{"compound": "cubic Pt5Se8", "space_group": "F-43m, no. 216", "method": "ML-r²SCAN", "bulk modulus [GPa]": 71}
{"compound": "tetragonal Ca2Ta2Ag", "space_group": "P4/mmm, no. 123", "method": "ML-r²SCAN", "bulk modulus [GPa]": 51}
{"compound": "FeCa", "space_group": "Immm", "method": "ML-r²SCAN", "bulk modulus [GPa]": 36}
{"compound": "tetragonal CoSbS4", "space_group": "I41md, no. 109", "method": "ML-r2SCAN+U", "bulk modulus [GPa]": 76}